A fitted model's guesses for possibly hypothetical materials (not calculations)

crystal  symmetry  method  wavelength of the dip in R(λ) [nm]
SrLaZn4SiAg2  #8  ML-r2SCAN meta-GGA  588
Ca2Au4GeSb3  P-4m2  ML-r2SCAN meta-GGA  635
Ti2Ni9Si  R-3m  ML-r2SCAN meta-GGA  509
LaAuPt3  #107  ML-r2SCAN meta-GGA  528
Ca6In5N  R-3c  ML-r2SCAN meta-GGA  522
La2Co5Ir2Rh4  #44  ML-r2SCAN meta-GGA  498
Sr2AlSi2  #71  ML-r2SCAN meta-GGA  551
Ba5La2Y6As3  #190  ML-r²SCAN+rVV10  491